These calculated values have been blurred a little, so none is exact

When the La_Al-H_i complex in alpha-Al2O3 is calculated with approximate HSE06 (remark: the host may rearrange around La_Al–H_i(+3)), the (+3/+2) level measured from the valence band maximum is 0.36 eV.

When a Ga_Zr substitution next to N on the O site in monoclinic ZrO2 (P21/c) is calculated with approximate HSE06, the position of the +3/+2 level above the VBM is 1.2 eV.

We ran approximate HSE06 on substitutional Ta on the Hf site in the first coordination shell of N on the O sublattice in HfZrO4 (Pc) (an ordered alloy) (remark: some electrons of N_O–Ta_Hf(-4) may be the host's own; some electrons of N_O–Ta_Hf(-5) may be the host's own; N_O–Ta_Hf(-5) may not be converged) and found that its transition level for -4/-5 relative to the VBM is 5.84 eV.

We ran approximate HSE06 on the Si_Hf-Si_Hf pair in polar orthorhombic HfO2 and found that its energy of the 0/-2 transition above the valence band top is 4.93 eV.

When substitutional chlorine on the oxygen sublattice paired with a zinc atom occupying a copper site in Cu2O (Pn-3m) is calculated with approximate HSE06 (remark: the host may rearrange around Cl_O–Zn_Cu(-1)), the transition level above valence band (0/-1) is 1.74 eV.

We ran approximate HSE06 on the nearest-neighbour configuration of one B atom in place of a host C atom and one C atom in an interstitial position in 4H-SiC (remark: B_C–C_i(+1) has rearranged away from the named sites) and found that its +1/-1 thermodynamic level (from VBM) is 3.04 eV.

We ran approximate HSE06 on Ga replacing an In atom in bixbyite In2O3 (Ia-3) and found that its ε(+1/0) − E_V is -0.06 eV.